Surrogate-model predictions

| Formula | Theory | Work per unit area to separate the interface into two free surfaces [J/m^2] |
|---|---|---|
| tetragonal Cu2ZnSiTe4 (103) on top of hexagonal WSe2 (0001) | ML-estimated r2SCAN+rVV10 | 0.24 |
| orthorhombic LaFeO3 (110) on top of rhombohedral CaSnO3 (0001) | ML-estimated r2SCAN+rVV10 | 1.4 |
| P4/nmm TaMoN(001) on P-6m2 TaN(10-11) | ML-estimated r2SCAN+rVV10 | 2.83 |
| hexagonal Hf2S (0001) on top of cubic YH2 (111) | ML-estimated r2SCAN+rVV10 | 2.25 |